Predictions of a model fitted to DFT for materials that may not exist

PdMnAs₆ (C2/m)
functional: ML-hybrid DFT (HSE06)
predicted band gap E_g: 0.00 eV

Cu₃SnPd₂O₆ (P1̄)
functional: ML-hybrid DFT (HSE06)
predicted band gap E_g: 1.46 eV

C₁₅H₁₁BrN₂Te (P1̄)
functional: ML-hybrid DFT (HSE06)
predicted band gap E_g: 2.63 eV

AgGe3S8F48 (C2/m)
functional: ML-hybrid DFT (HSE06)
predicted band gap E_g: 1.79 eV

TiV₈Sb₂Mo₃P₃ (P4̄m2)
functional: ML-hybrid DFT (HSE06)
predicted band gap E_g: 0.00 eV

LiSrScF₆ (P3̄1c)
functional: ML-PBE0
predicted band gap E_g: 10.28 eV

LaEr₂FeSe₄O₂ (P1̄)
functional: ML-hybrid DFT (HSE06)
remark: 4f levels left out
predicted band gap E_g: 1.53 eV

LiScGeO₄ (Pnma)
functional: ML-hybrid DFT (HSE06)
predicted band gap E_g: 5.94 eV

FeNiRu₂ (P4/mmm)
functional: ML-hybrid DFT (HSE06)
predicted band gap E_g: 0.00 eV

KCoO2 (C2)
functional: ML-hybrid DFT (HSE06)
predicted band gap E_g: 2.77 eV

VNbMg (Cmmm)
functional: ML-hybrid DFT (HSE06)
predicted band gap E_g: 0.00 eV

SnMn₂(PO₄)₂ (C2)
functional: ML-hybrid DFT (HSE06)
predicted band gap E_g: 3.36 eV

Th2CdZnP2N2 (P2/m)
functional: ML-hybrid DFT (HSE06)
predicted band gap E_g: 1.47 eV

AgHf₈S₁₆ (P3̄m1)
functional: ML-hybrid DFT (HSE06)
predicted band gap E_g: 0.00 eV

FeMn₂(P₂O₇)₂ (P1)
functional: ML-hybrid DFT (HSE06)
predicted band gap E_g: 2.31 eV

Mg3(BO3)2 (R-3c)
functional: ML-GW (G0W0 from r2SCAN)
predicted band gap E_g: 8.69 eV

Ag₂HgSnTeSe₃ (Cm)
functional: ML-GW (G0W0 from HSE06)
predicted band gap E_g: 0.45 eV

SrPS₂H (Pnma)
functional: ML-HSE06+D3
predicted band gap E_g: 2.90 eV

SrTi₄O₉ (Pmmn)
functional: ML-hybrid DFT (HSE06)
predicted band gap E_g: 4.45 eV

Mg₆VH₁₆ (Fm3̄m)
functional: ML-hybrid DFT (HSE06)
predicted band gap E_g: 0.65 eV

RbSnBr₃Cl₃ (Cm)
functional: ML-hybrid DFT (HSE06)
predicted band gap E_g: 2.21 eV

LiIrS₂ (C2/m)
functional: ML-hybrid DFT (HSE06)
predicted band gap E_g: 2.10 eV

Se₇SO₂₄ (P2₁/m)
functional: an ML model of an optimally tuned hybrid
predicted band gap E_g: 4.83 eV

Ba2Nb2O7 (P21)
functional: ML-hybrid DFT (HSE06)
predicted band gap E_g: 4.37 eV